Estimates from a network trained on simulations for materials that may not exist (not first-principles results)

- orthorhombic V6WFe (Cmmm): ML-r2SCAN speed of sound (transverse waves) 2.52 km/s
- monoclinic Mn6SiAs2Te3 (C2/m): ML-r²SCAN+rVV10 speed of sound (transverse waves) 2.17 km/s
- rhombohedral Sr3Al7Ni2Ge2Au8 (R-3m): ML-r2SCAN speed of sound (transverse waves) 1.91 km/s
- monoclinic Ni9Rh2O13 (C2/m): ML-r2SCAN speed of sound (transverse waves) 3.43 km/s
- half-Heusler NbIrSn: ML-r2SCAN speed of sound (transverse waves) 2.62 km/s
- cubic Ra5Ti2O12 (Pm-3m): ML-r2SCAN speed of sound (transverse waves) 2.23 km/s
- orthorhombic SrPtGe2 (Cmcm): ML-r2SCAN speed of sound (transverse waves) 2.03 km/s
- orthorhombic La5Ga6 (Cmmm): ML-r2SCAN speed of sound (transverse waves) 2.25 km/s
- monoclinic Ca6Mg4Mn4Ga3Ni29 (C2/m): ML-r2SCAN speed of sound (transverse waves) 2.95 km/s
- EuTa2S6 (I4/mmm): ML-r2SCAN speed of sound (transverse waves) 2.30 km/s
- monoclinic potassium hexafluorogermanate (P21/c): ML-r2SCAN speed of sound (transverse waves) 1.85 km/s
- Nb5WMn4 (P4/mmm): ML-r2SCAN speed of sound (transverse waves) 3.08 km/s